SnRb$_5$As$_2$N in No. 14, temperature: 300 | ML-r2SCAN+rVV10 | isotopically pure average lattice thermal conductivity at 300 K (r2SCAN, BTE) 0.41 W/(m·K)
KAlSe$_2$ (potassium aluminum selenide) in No. 122, T/K = 300 | ML-r2SCAN meta-GGA | κ$_{lat}$ without phonon-isotope scattering 0.83 W/(m·K)